Surrogate-model predictions for known or invented materials.

Ta8Rh9Au3N4 (P-3m1) | ML-DFT (r2SCAN) (remark: probably metallic, and in good metals electrons carry most of the heat) | κ<sub>min</sub> 0.9 W m-1 K-1
Ca<sub>5</sub>NiGe<sub>4</sub> (#155) | ML-DFT (r2SCAN) (remark: probably metallic, and in good metals electrons carry most of the heat) | κ<sub>min</sub> 0.70 W m-1 K-1
Hf4ScTi2Sn6 (Fdd2) | ML-DFT (r2SCAN) (remark: probably metallic, and in good metals electrons carry most of the heat) | κ<sub>min</sub> 0.71 W m-1 K-1
Zr3Co8Sn (R3m) | ML-DFT (r2SCAN) (remark: probably metallic, and in good metals electrons carry most of the heat) | κ<sub>min</sub> 1.0 W m-1 K-1
Ta<sub>3</sub>Nb<sub>2</sub>Cu<sub>15</sub>S<sub>20</sub> (#31) | ML-r2SCAN+rVV10 | κ<sub>min</sub> 0.67 W m-1 K-1
Zr3Au2Zn (P4/mmm) | ML-DFT (r2SCAN) (remark: probably metallic, and in good metals electrons carry most of the heat) | κ<sub>min</sub> 0.59 W m-1 K-1
MgNb2Zr3 (P4/mmm) | ML-DFT (r2SCAN) (remark: probably metallic, and in good metals electrons carry most of the heat) | κ<sub>min</sub> 0.65 W m-1 K-1
CaTh<sub>2</sub>N<sub>3</sub>F (#4) | ML-r2SCAN+rVV10 | κ<sub>min</sub> 0.82 W m-1 K-1
CdZn<sub>7</sub>Te<sub>8</sub> (#216) | ML-DFT (r2SCAN) | κ<sub>min</sub> 0.46 W m-1 K-1
La<sub>4</sub>Ni<sub>3</sub>Ga (#25) | ML-DFT (r2SCAN) (remark: probably metallic, and in good metals electrons carry most of the heat) | κ<sub>min</sub> 0.38 W m-1 K-1
SnSiF<sub>6</sub> (#2) | ML-DFT (r2SCAN) | κ<sub>min</sub> 0.77 W m-1 K-1
K3Ca4Eu2 (Fm-3m) | ML-DFT (r2SCAN) (remark: probably metallic, and in good metals electrons carry most of the heat) | κ<sub>min</sub> 0.25 W m-1 K-1